| compound | space group | theory | estimated energy gap [eV] |
|---|---|---|---|
| Li8Sr3Ba3CuP3N12 | P2_1 | ML-HSE06 | 2.71 |